Estimated by a model fitted to DFT

Compound & Symmetry & Case & Theory & Binding energy (positive if they attract) (between neutral defects) [eV] \\
\hline
α-Al2O3 & R-3c & extra Cr atom between lattice sites immediately neighbouring the Sn-on-Al substitution & ML-predicted HSE06 & 1.27 \\